Bi$_2$Fe$_4$SbTe$_6$As$_3$ in P3, No. 143 / ML-r²SCAN+rVV10 / energy gain of the FM state over the most stable alternative spin configuration: -137 meV per magnetic atom
Au$_2$CuGeTe$_4$ in I-4, No. 82 / ML-r²SCAN / negative of the ratio of the real to the imaginary part of the permittivity at 633 nm: 0.02
Bi$_2$GaLaK$_2$I$_4$Br$_8$ in I-4, No. 82 / ML-r²SCAN+rVV10 / predicted direct gap E$_g$,dir with spin-orbit coupling included: 1.58 eV
Sc$_2$Pt in C2/m, No. 12 / ML-r²SCAN / absorptive part of the interband relative permittivity at 0.75 eV: 40.7
GaBaH$_5$ in Pnma, No. 62, at a temperature of 300 K / ML-r²SCAN / phonon frequency below which 50% of the heat is carried: 40.7 cm-1
IrCaRa$_2$O$_6$ in P2$_1$/c, No. 14, at a temperature of 300 K / ML-r²SCAN / C$_V$: 2.26 MJ/(m³ K)
Zr$_3$BaO$_4$F$_6$ in Fm-3m, No. 225 / ML-r²SCAN shifted to the HSE06 gap / theoretical maximum power conversion efficiency of a 0.5 μm thick solar cell from direct absorption: 0.1 %
SrCa2Mg2In2 in R-3m / ML-r²SCAN / bandgap calculated with spin–orbit coupling (SOC): 0.01 eV